# Learned estimates of DFT results for real and hypothetical materials (not calculations)

ML-r²SCAN run on copper titanium sulfide (CuTi4S8) (C2/m) finished: Debye temp. = 395 K
ML-r²SCAN run on ZnCd8HgS10 (R3m), at 300 K finished: median vg (heat carriers) = 1.62 km/s